Machine-learning estimates, not calculations

film of Nb$_{3}$Au (111) [Pm$\bar{3}$n] on CaCrO$_{4}$ (100) [I4$_{1}$/amd]; estimated r2SCAN+rVV10 (remark: this method failed a lab check: work of separation); work of separation 2.93 J/m²
I41md TaAs(001) on Cmcm CaAg(010); estimated r2SCAN+rVV10; work of separation 2.03 J/m²
film of Dy (10$\bar{1}$0) [P6$_{3}$/mmc] on Si$_{3}$N$_{4}$ (10$\bar{1}$0) [P6$_{3}$/m]; estimated r2SCAN+rVV10 (remark: this method failed a lab check: work of separation); work of separation 3.57 J/m²
film of YZn (110) [Pm$\bar{3}$m] on VB (010) [Cmcm]; estimated r2SCAN+rVV10; work of separation 3.7 J/m²
film of Ti$_{5}$Se$_{4}$ (100) [I4/m] on ScNi$_{2}$ (100) [Fd$\bar{3}$m]; estimated r2SCAN+rVV10; work of separation 1.53 J/m²
film of Mg (10$\bar{1}$0) [P6$_{3}$/mmc] on LaH$_{2}$ (111) [Fm$\bar{3}$m]; estimated r2SCAN+rVV10; work of separation 1.09 J/m²
film of TbAs (100) [Fm$\bar{3}$m] on Sb$_{2}$Se$_{3}$ (101) [Pnma]; estimated r2SCAN+rVV10 (remark: this method failed a lab check: work of separation); work of separation 0.5 J/m²
film of TaAs (103) [I4$_{1}$md] on Mg (10$\bar{1}$0) [P6$_{3}$/mmc]; estimated r2SCAN+rVV10; work of separation 1.5 J/m²
film of Ga (100) [Cmce] on Bi$_{2}$O$_{2}$Te (101) [I4/mmm]; estimated r2SCAN+rVV10 (remark: this method failed a lab check: work of separation); work of separation 0.71 J/m²
film of Th (111) [Fm$\bar{3}$m] on TiSi$_{2}$ (010) [Fddd]; estimated r2SCAN+rVV10; work of separation 2.7 J/m²
Mo$_{2}$N (001)–Fe (110) interface; estimated r2SCAN+rVV10 (remark: this method has passed no lab check, and failed one on pairs that react); work of separation 3.96 J/m²
ZnF$_{2}$ (110)–Au (111) interface; estimated r2SCAN+rVV10 (remark: this method failed a lab check: a work of adhesion's change between two substrates); work of separation 0.47 J/m²